Crystal, Functional, Remark, n-type Schottky barrier [eV]
Pd3B–F-terminated diamond(111) interface, ML-r2SCAN with HSE06 band edges, this method failed a lab check, 0.87
YH2 on ZnO(000-1), ML-r2SCAN with HSE06 band edges, this method failed a lab check, 0.09
Ti3Pt5–GaN(000-1) interface, ML-r2SCAN with HSE06 band edges, this method failed a lab check, 1.12
WNi4–6H-SiC(0001) interface, ML-r2SCAN with HSE06 band edges, this method failed a lab check, 1.29
"BaSi6 on Si(111), with segregated O", ML-r2SCAN with HSE06 band edges, this method failed a lab check, 0.63
YB2–Si(111) interface, ML-r2SCAN with HSE06 band edges, this method failed a lab check, 0.40
HfC–AlGaN2(0001) interface, ML-r2SCAN with HSE06 band edges, this method failed a lab check, 2.05
Os–F-terminated diamond(110) interface, ML-r2SCAN with HSE06 band edges, this method failed a lab check, 1.51
ZrZn2–Ge(001) interface, ML-r2SCAN with HSE06 band edges, this method failed a lab check, 0.42
IrGa–CdTe(001) interface, ML-r2SCAN with HSE06 band edges, this method failed a lab check, 0.39
MgGa2–InGaP2(001) interface, ML-r2SCAN with HSE06 band edges, this method failed a lab check, 0.70
"Ca5Ag3–Si(111) interface, with segregated Al", ML-r2SCAN with HSE06 band edges, this method failed a lab check, 0.58
V3Ge–c-BN(001) interface, ML-r2SCAN with HSE06 band edges, this method failed a lab check, 3.24
NiGa–GaN(0001) interface, ML-r2SCAN with HSE06 band edges, this method failed a lab check, 1.20
ScGa on Ge(111), ML-r2SCAN with HSE06 band edges, this method failed a lab check, 0.41
YB12–GaP(001) interface, ML-r2SCAN with HSE06 band edges, this method failed a lab check, 0.93
MgRh–CdSe(000-1) interface, ML-r2SCAN with HSE06 band edges, this method failed a lab check, 0.03
Sc3Si5–ZnO(10-10) interface, ML-r2SCAN with HSE06 band edges, this method failed a lab check, -0.36
RhPb–SiGe(110) interface, ML-r2SCAN with HSE06 band edges, this method failed a lab check, 0.77
YGa2–diamond(001) interface, ML-r2SCAN with HSE06 band edges, this method failed a lab check, 4.21
VSb2–AlGaN2(10-10) interface, ML-r2SCAN with HSE06 band edges, this method failed a lab check, 1.54
MoNi3–GaN(000-1) interface, ML-r2SCAN with HSE06 band edges, this method failed a lab check, 1.37
W–ZnO(000-1) interface, ML-r2SCAN with HSE06 band edges, this method failed a lab check, 0.19
VP4–ZnO(000-1) interface, ML-r2SCAN with HSE06 band edges, this method failed a lab check, 0.29